Estimates, from a fitted model

compound | ML-estimated enthalpy of formation [eV/atom]
Tl2GeBr4Cl2 is -0.93
rubidium dibromoiodide (RbIBr₂) is -1.12
Li₂Se₂O₇ is -1.27
HfAlRh2 (Fm-3m) is -1.09
Ga₅AgO₈ is -2.02
SrMoW2O8 is -2.39
Co₉Ba₃DyO₁₈ is -1.89
silver cadmium iodide (Ag₂CdI₄) is -0.52
Mo₁.₀₅Pt₁.₉₅ is -0.29
CdCu2 is -0.03
FeTa₂RbSb₂Cl₁₉ is -1.31
LiBH2CO5 is -1.84
MgSb₂Se₄ is -0.58
WK₄Se₅ (P-1) is -1.07
IrO₅PrSb is -2.10
CGe (P63mc) is 0.12
PbMo₃ (Pm-3n) is 0.20
Er₂Yb is -0.04
Co₂BaH₂F₁₀ is -2.51
CaMnN3 is -0.50
Sr₃PN is -1.03
Sc₃NdB₄O₁₂ is -3.37
AuK₂ is -0.20
Lu₃O₈ is -2.66
YO₃Rh (Pnma) is -2.50
vanadium digermanide (VGe₂) is -0.17
K2GdAgCl6 is -2.10
ZnRb₃O₂ is -1.32
Co₃Cl is -0.29
Mo₆.₄S₁.₆O₂₃ (P2/c) is -1.81
FeB₃O₆ is -2.43